Estimated by a model fitted to DFT

Calculations on Nb<sub>3</sub>Sn(110) on LaMg<sub>3</sub>(110) with estimated r2SCAN+rVV10 yield a work of separation (WoS) of 2.8 J m-2.
Calculations on SmRh(111) on Ge<sub>2</sub>Sb<sub>2</sub>Te<sub>5</sub>(0001) with estimated r2SCAN+rVV10 (remark: this method failed a lab check: work of separation) yield a work of separation (WoS) of 2.1 J m-2.
Calculations on Mo<sub>2</sub>N(100) on Au<sub>2</sub>O<sub>3</sub>(110) with estimated r2SCAN+rVV10 (remark: this method failed a lab check: work of separation) yield a work of separation (WoS) of 4.7 J m-2.
With estimated r2SCAN+rVV10, we obtain for BaNbO<sub>3</sub>(100) on Co<sub>2</sub>Al<sub>9</sub>(001) a work of separation (WoS) of 2.1 J m-2.
With estimated r2SCAN+rVV10, we obtain for Nb(110) on Sc<sub>2</sub>Si<sub>2</sub>O<sub>7</sub>(010) (remark: this method failed a lab check: work of separation) a work of separation (WoS) of 1.5 J m-2.
With estimated r2SCAN+rVV10, we obtain for Ag<sub>2</sub>F(01-11) on GaSb(110) (remark: this method failed a lab check: work of separation) a work of separation (WoS) of 1.3 J m-2.
Calculations on Ir(001) in contact with C40-type NbSi<sub>2</sub>(11−21) with estimated r2SCAN+rVV10 (remark: this method has passed no lab check, and failed one on pairs that react) yield an interfacial cleavage energy of 5.3 J m-2.
With estimated r2SCAN+rVV10, we obtain for P4/nmm BaHI(001) on Pnma SrH2(011) a work of separation (WoS) of 0.2 J m-2.
With estimated r2SCAN+rVV10, we obtain for Pb(100) on Ir<sub>3</sub>Si<sub>4</sub>(100) a work of separation (WoS) of 1.7 J m-2.
With estimated r2SCAN+rVV10, we obtain for TiRe(110) on cubic CdSe(110) (remark: this method failed a lab check: work of separation) a work of separation (WoS) of 2.3 J m-2.
Calculations on Hf<sub>3</sub>Si<sub>2</sub>(110) on Cr<sub>2</sub>AlC(0001) with estimated r2SCAN+rVV10 yield a work of separation (WoS) of 5 J m-2.
Calculations on Al(100) on Ru<sub>5</sub>Si<sub>3</sub>(110) with estimated r2SCAN+rVV10 yield a work of separation (WoS) of 4.1 J m-2.